Machine-learning estimates, not calculations

* wurtzite GaN, Nb at a site normally held by Ga with Re substituting for Ga as its nearest neighbour: estimated HSE06 defect-pair binding energy for Nb_Ga(+2) + Re_Ga(+3) → Nb_Ga–Re_Ga(+5) -2.38 eV
* 4H-SiC, S_Si-O_i pair: ML-estimated HSE06 fixed-charge binding energy for S_Si(0) + O_i(0) → S_Si–O_i(0) 2.47 eV
* monoclinic HfO2, Re at a site normally held by Hf in the first coordination shell of Ta on the Hf sublattice: surrogate HSE06 binding energy (positive if they attract) (Fermi level at the host's own trapped hole's level) -0.52 eV